Surrogate-model predictions

Crystal & Functional & Remark & Ideal work of separation [J/m²] \\
\hline
R-3m PtCoO2(11-20) on Pm-3m ZrRu(100) & ML-r²SCAN+rVV10 & - & 4.73 \\
cubic SrMg(100)/orthorhombic RuB2(110) interface & ML-r²SCAN+rVV10 & - & 2.52 \\
Os(0001) on top of sinoite-type Si2N2O(010) & ML-r²SCAN+rVV10 & this method failed its lab check & 2.51 \\
hexagonal NbAu2(10-11)/orthorhombic Pd3Te2(010) interface & ML-r²SCAN+rVV10 & - & 2.49 \\
P63/mcm Zr5Si3(10-10) on P63/mmc Ta4AlC3(0001) & ML-r²SCAN+rVV10 & - & 4.47 \\
tetragonal CrO2(100)/orthorhombic GdAlO3(001) interface & ML-r²SCAN+rVV10 & this method failed a lab check: work of separation & 2.52 \\
Sc(0001) on NaTaO3(010) (orthorhombic perovskite structure) & ML-r²SCAN+rVV10 & this method failed a lab check: a work of adhesion's change between two substrates & 1.32 \\
hexagonal MoP(10-11)/tetragonal V8N(110) interface & ML-r²SCAN+rVV10 & - & 4.72 \\
tetragonal Mn2Au(001)/cubic MgAu(111) interface & ML-r²SCAN+rVV10 & - & 2.41 \\
Fm-3m NdS(100) on P4/mmm NbRu(110) & ML-r²SCAN+rVV10 & - & 2.2 \\
trigonal NiTe2(0001)/D0a Cu3Al(100) interface & ML-r²SCAN+rVV10 & - & 1.31 \\
I41/amd Mo2N(001) on Fm-3m PbS(111) & ML-r²SCAN+rVV10 & this method failed a lab check: work of separation & 0.91 \\
C11b TaNi2(001)/cubic CaO(100) interface & ML-r²SCAN+rVV10 & this method failed a lab check: work of separation & 1.01 \\
orthorhombic CuTe(001)/CuAu-type NbIr(101) interface & ML-r²SCAN+rVV10 & - & 1.44 \\
body-centered cubic Mo(100)/wurtzite-stannite Cu2CdSiSe4(010) interface & ML-r²SCAN+rVV10 & this method failed a lab check: work of separation & 2.55 \\
cubic Mo3Ga(110)/rhombohedral CaMgC2O6(10-11) interface & ML-r²SCAN+rVV10 & this method failed a lab check: work of separation & 0.9 \\